We used a machine-learned model to estimate what the named method would give for every value below; these are not calculations or measurements. Some random noise has been added.

The binding energy (positive if they attract) (between neutral defects) that ML-estimated hybrid DFT (HSE06) assigns to a vacancy of Ge next to interstitial Pd in alpha-quartz GeO2 (P3121) is 7.9 eV.
This section concerns the silicon–chlorine complex (Si_O–Cl_i) in α-SnO, whose association energy for neutral pair from neutral constituents (energy released on pairing) in ML-estimated hybrid DFT (HSE06) is about -0.15 eV.
The ML-estimated hybrid DFT (HSE06) prediction for the binding energy of the complex (> 0 is attractive) for neutral defects of an iron substitutional on cerium next to nickel at an interstitial site in fluorite cerium dioxide is about 3.4 eV.
If ML-estimated hybrid DFT (HSE06) is used for the Se-H pair (Se<sub>As</sub>–H<sub>As</sub>) in cubic boron monoarsenide (#216), the resulting pair binding energy for neutral pair from neutral constituents (> 0 is attractive) is 1.6 eV.
For the pair binding strength (energy by which the neutral pair lies below its separate neutral constituents) of the Au_Mo substitutional defect and the Y-on-Mo substitution in adjacent positions in the 1L MoSe2 lattice, ML-estimated hybrid DFT (HSE06) yields 1.3 eV.
The binding energy (positive if they attract) (between neutral defects) obtained with ML-estimated hybrid DFT (HSE06) for the Pt interstitial next to substitutional Sc on the Si site in alpha-quartz silica is 6.1 eV.
For a defect pair of a bismuth-on-oxygen substitution and chromium in an interstitial position in monoclinic Ga2O3, the association energy (neutral defects, > 0 is attractive) expected from ML-estimated hybrid DFT (HSE06) is 1.3 eV.
In the case of Zr on Si's site next to interstitial Ni in 3C-SiC (F-43m), the binding energy (positive if they attract) (between neutral defects) from ML-estimated hybrid DFT (HSE06) is 0.4 eV.
The E_bind (energy cost of separating the pair) for neutral pair from neutral constituents for a defect pair of oxygen at an interstitial site and a silicon dopant on a sulfur site in molybdenite (MoS2) (P63/mmc), according to ML-estimated hybrid DFT (HSE06), is 2.13 eV.
Property: pairing energy (positive means attraction) for neutral defects; system: the complex formed by an indium-site vacancy and a substitutional arsenic impurity at the oxygen site in ZnGaInO4 (P2/m, No. 10, an ordered alloy); ML-estimated hybrid DFT (HSE06) value: 5.6 eV.
The ML-estimated hybrid DFT (HSE06) number for the pairing energy (neutral defects, positive = bound) of a Nb(Sc)-H(O) pair in cubic Sc2O3 is about 2.0 eV.
As for C on O's site next to Mn on La's site in hexagonal La2O3 (P-3m1), the binding energy (positive if they attract) (between neutral defects) with ML-estimated hybrid DFT (HSE06) comes out at 2.8 eV.
